These calculated values have been blurred a little, so none is exact

formula & space group & case & functional & result \\
\hline
monoclinic HfO2 & - & Si-on-Hf substitution and substitutional Ta on the Hf site side by side & approximate HSE06 & binding energy (positive if they attract) (Si_Hf(-1) + Ta_Hf(0) → Si_Hf–Ta_Hf(-1)) 0.47 eV \\
wurtzite GaN & P63mc & Ge_Ga substitutional defect paired with Fe substituting for Ga at nearest-neighbour distance & approximate HSE06 & binding energy (Fermi level at the conduction band's bottom) 0.94 eV \\
Hf0.5Zr0.5O2 in hafnia's polar orthorhombic form, with Hf and Zr in alternate (001) planes & - & nearest-neighbor pair of W substituting for Hf and a La_Hf substitution & approximate HSE06 & binding energy (positive if they attract) (La_Hf(-1) + W_Hf(-1) → La_Hf–W_Hf(-2)) 0.43 eV \\
sphalerite-type CdTe & - & extra, interstitial H atom beside P substituting for Te & approximate HSE06 & energy gain upon P_Te(-1) + H_i(+1) → P_Te–H_i(0) 1.36 eV \\